Estimated by a model fitted to DFT

Compound, Symmetry, System, Method, Remark, Result
θ-Al2O3, C2/m, "molybdenum interstitial migration, charge state +3", ML-estimated HSE06, -, migration barrier 1.75 eV
bixbyite O3Y2, Ia-3, "cadmium interstitial migration, charge state 0", ML-estimated r2SCAN, -, migration barrier 0.64 eV
rutile (O2Ti), -, K_i-Te_O associate, estimated HSE06, shallow levels aren't counted, transition level (7+/5+) above E_v 0.74 eV
GaN, -, Ni_Ga-Fe_Ga associate, surrogate HSE06, -, "association energy ((Fe_Ga–Ni_Ga)′ formed from Fe_Ga^{×} + Ni_Ga′, positive means attraction) 0.03 eV"
Si, -, defect pair of vanadium in an interstitial position and a substitutional scandium dopant, ML-predicted HSE06, -, "association energy (Fermi energy at the valence band edge, positive means attraction) 1.13 eV"
zinc-blende InP, F-43m, P on In's site next to interstitial Ni, estimated HSE06, shallow levels aren't counted, double donor level (2+/+) above E_v 0.8 eV
tetragonal SrTiO3, I4/mcm, Ga on Ti's site next to Zr on Sr's site, estimated HSE06, -, "association energy (Fermi energy at mid-gap, positive means attraction) 0.13 eV"
TeZn, -, Hf_Zn-F_Te associate, ML-HSE06, shallow levels aren't counted, transition level (3+/+) below E_c 1.52 eV
C, Fd-3m, "Mg on C's site next to interstitial vanadium (V, which isn't a vacancy)", estimated HSE06, shallow levels aren't counted, double donor level (2+/+) above E_v 0.96 eV
4H-CSi, P6_3mc, S_C-Pd_C associate, ML-predicted HSE06, shallow levels aren't counted, double donor level (2+/+) above E_v 1.19 eV
bixbyite In2O3, Ia-3, "tin interstitial migration, charge state +2", surrogate r2SCAN, -, migration barrier 1.38 eV
TaC, Fm-3m, "H migration by the vacancy mechanism, rock-salt, on C's site, paired with a vacancy of C", ML-estimated r2SCAN, -, migration barrier 2.48 eV
fluorite CaF2, -, V_F-P_F associate, surrogate HSE06, shallow levels aren't counted, double donor level (2+/+) above E_v 3.31 eV
HfO2, Pca2_1, W_Hf-Ti_Hf associate, ML-estimated HSE06, shallow levels aren't counted, donor level (+/0) above E_v 3.49 eV
alpha-quartz O2Si, -, Sr_Si-Lu_Si associate, ML-estimated HSE06, -, "association energy ((Lu_Si–Sr_Si)′′ formed from Lu_Si′ + Sr_Si′, positive means attraction) 0.25 eV"
zincblende Si0.5Ge0.5, -, "Mg_Ge-Ga_Si associate, an ordered alloy", surrogate HSE06, -, "association energy (Fermi energy at the valence band edge, positive means attraction) 0.64 eV"
hexagonal La2O3, P-3m1, B on La's site next to I on O's site, ML-HSE06, -, "association energy (neutral defects, positive means attraction) 1.98 eV"
O4SiZr, I4_1/amd, Ni_i-Sr_Si associate, estimated HSE06, -, "association energy ((Sr_Si–Ni_i)′ formed from Sr_Si′′ + Ni_i^{•}, positive means attraction) 1.42 eV"
AlN, -, H_i-P_Al associate, ML-predicted HSE06, -, "association energy (Fermi energy at mid-gap, positive means attraction) 1.1 eV"
tetragonal OSn, P4/nmm, "arsenic interstitial migration, charge state +3", ML-estimated HSE06, -, migration barrier 1.16 eV
OZn, -, "ruthenium interstitial migration, charge state +3", ML-estimated r2SCAN, -, migration barrier 1.23 eV
rutile GeO2, P42/mnm, In on Ge's site next to P on Ge's site, ML-estimated HSE06, -, "association energy (Fermi energy at mid-gap, positive means attraction) 0.66 eV"
beta-Ga2O3, C2/m, Lu_Ga-Hf_Ga associate, surrogate HSE06, -, "association energy (neutral defects, positive means attraction) 0.07 eV"
zinc-blende GaP, F-43m, Ti on Ga's site next to interstitial C, ML-HSE06, shallow levels aren't counted, double acceptor level (-/2-) above E_v 2.1 eV
h-BN, -, La_B-In_B associate, ML-estimated HSE06, -, "association energy ((In_B–La_B)′′ formed from In_B′ + La_B′, positive means attraction) 1.01 eV"
SeZn, -, "vacancy-assisted diffusion of substitutional sulfur on selenium sites, charge state 0", ML-predicted HSE06, -, migration barrier 2.26 eV
c-AsB, -, O_As-Li_B associate, surrogate HSE06, -, "association energy (Fermi energy at the conduction band edge, positive means attraction) 1.57 eV"
2H-WS2, P63/mmc, F on S's site next to Ge on W's site, ML-HSE06, -, "association energy (neutral defects, positive means attraction) 1.58 eV"
GaInO4Zn, P2/m, "W_In-Ga_Zn associate, an ordered alloy", ML-predicted HSE06, shallow levels aren't counted, triple donor level (3+/2+) above E_v 2.31 eV
rhombohedral LaAlO3, R-3c, La on O's site next to interstitial La, ML-HSE06, shallow levels aren't counted, double donor level (2+/+) above E_v 4.56 eV
monoclinic O2Zr, P2_1/c, "cobalt interstitial migration, charge state +3", ML-predicted r2SCAN, -, migration barrier 3.45 eV
ordered Hf0.5Zr0.5O2, Pc, "C_Zr-Be_Hf associate, an ordered alloy", ML-predicted HSE06, shallow levels aren't counted, donor level (+/0) above E_v 1.11 eV